Values estimated by a neural network for materials that may not exist:

With ML-HSE06 with spin–orbit coupling, we obtain for In0.5625Al0.4375P/AlAs, strained to GaAs (001) (remark: this method failed a lab check) a valence band offset (In0.5625Al0.4375P relative to AlAs) of -0.15 eV.
With ML-HSE06 with spin–orbit coupling, we obtain for Hg0.3125Zn0.4375Mg0.25S/GaAs0.5625P0.4375, strained to In0.5625Ga0.4375P (110) (remark: this method failed a lab check) a valence band offset (Hg0.3125Zn0.4375Mg0.25S relative to GaAs0.5625P0.4375) of -1.23 eV.